Learned estimates of DFT results for materials that may not exist (not simulated directly).

ML-r2SCAN+rVV10 with HSE06 band edges predicts that monolayer WSi2N4 on CuZn(110) (remark: this method failed a lab check) has a Φ_Bn of 1.49 eV.
ML-r2SCAN+rVV10 with HSE06 band edges predicts that ML WSe₂ contacted by Au(111) (remark: this method failed a lab check) has a Φ_Bn of 0.93 eV.
ML-DFT-HSE06 gives orthorhombic BiScSe₃ (bismuth scandium selenide) (Pnma, no. 62) a predicted band gap E_g of 1.77 eV.
ML-DFT-r2SCAN predicts that a (100) slab of cubic Rh-Mn-Ru compound RhMnRu₂ (Fm3̄m, no. 225) has an E_surf of 2.72 J/m².
ML-DFT-r2SCAN gives the Vac(Rh)⁰ defect in cubic Ac-Os-Rh compound Ac₂OsRh (Fm3̄m, no. 225) (Rh-rich growth conditions) a ΔE_f of 0.70 eV.
an ML model of an optimally tuned hybrid with spin-orbit coupling gives Sr3Cu2O5 (Immm) a predicted band gap E_g of 2.82 eV.
ML-r2SCAN+rVV10 predicts that Si₀.₆₃Al₀.₃₃B₀.₀₄O₀.₆₂₄N₀.₇₉₄ glass (remark: a learned potential made the glass) has a Young's modulus (Y) of 182 GPa.
ML-r2SCAN+rVV10 predicts that tetragonal Zr-Ti-Ru-Na compound ZrTiRu₄Na₂ (P4/mmm, no. 123) has a predicted band gap E_g of 0.00 eV.
ML-r2SCAN and r2SCAN+rVV10 gives monoclinic ordered SiTe₀.₅S₁.₅ (P2₁, no. 4) an electronic dielectric constant of 4.97.
ML-DFT-r2SCAN gives SrEuCl4 (P4/mmm) a predicted band gap E_g of 1.17 eV.
ML-r2SCAN with HSE06 band edges gives 6H-SiC(0001̄) covered by Ti₂Ga (remark: this method failed a lab check) a Φ_Bn of 0.66 eV.
ML-DFT-r2SCAN predicts that Y3Zn2CrIn2Ga (P-62m) has a free-carrier plasma frequency of 2.44 eV.
ML-r2SCAN+rVV10 with HSE06 band edges gives LiI(100) deposited on In₂Si₂O₇(110) a VBO (LiI relative to In₂Si₂O₇) of 2.61 eV.
ML-r2SCAN+rVV10 with HSE06 band edges gives an Ir₃Si(101) contact on MgCl₂(0001) (remark: this method failed a lab check) a Φ_Bn of 2.54 eV.
ML-r2SCAN+rVV10 gives the Pt(111)/NbB(010) interface (remark: this method failed a lab check) a W_sep of 5.31 J/m².
ML-r2SCAN with HSE06's shift gives Se₂₈As₃₁Te₄₁ glass (remark: a learned potential made the glass; this method failed a lab check) a predicted Tauc band gap of 0.89 eV.
ML-DFT-r2SCAN gives tetragonal Rh-Pu-Ir compound RhPu₂Ir (P4/mmm, no. 123) a free-carrier plasma frequency of 3.00 eV.
ML-DFT-PBEsol gives YTaO4 (C2/c) a modulus of elasticity in shear of 74 GPa.
ML-r2SCAN with HSE06 band edges gives LaH2 on ZnS(001) (remark: this method failed a lab check) a Φ_Bn of 0.62 eV.
ML-DFT-r2SCAN predicts that the (001) surface of V3FePt12 (P4/mmm) has an E_surf of 2.12 J/m².
ML-r2SCAN+rVV10 with HSE06 band edges gives a Bi₄Se₃(0001) contact on BeAl₂O₄(010) (remark: this method failed a lab check) a Φ_Bn of 4.18 eV.
ML-r2SCAN, quasi-harmonic to first order gives tetragonal FrZn₆Ge₂As₄P₃ (I4̄2d, no. 122) a mean linear thermal expansion coefficient at 300 K from r2SCAN of 10.7 ppm/°C.
ML-r2SCAN+rVV10 gives Al(111) on YVO4(110) (zircon structure) (remark: this method failed a lab check) a W_sep of 0.88 J/m².
ML-DFT-HSE06 predicts that Ni on Ca's site in Ca2Si (Pnma) (remark: further charges may be stable) has a (0/-1) charge transition level above the VBM of 0.24 eV.